Estimated by a model fitted to DFT

compound	functional	work of separation [J/m²]
Hf<sub>3</sub>Te<sub>2</sub>(001) on BaAg<sub>5</sub>(10-10)	estimated r2SCAN+rVV10	0.88